Values estimated by a neural network for possibly hypothetical materials (not first-principles results).

| Compound | Space group | Case | Method | Result |
|---|---|---|---|---|
| Mg2Pd3 | P4/mmm | (105) surface | ML-RPBE | energy of nitrogen adsorption with the revised Perdew–Burke–Ernzerhof (RPBE) functional 1.07 eV |
| NbMoMg(010) slab | Pnma, no. 62 | - | an ML model of the study of adsorption in HSE06 (starting from r2SCAN's structures) | ΔE_ads(CO) at the HSE06 level -2.17 eV |
| WMn9Co10(031) slab | Pmmm, no. 47 | - | ML-r²SCAN | adsorption energy E_ads of H at the r2SCAN level -0.87 eV |
| Ni5SnTi(112) slab | P4/mmm, no. 123 | - | ML-RPBE | energy of oxygen adsorption with the revised Perdew–Burke–Ernzerhof (RPBE) functional -0.75 eV |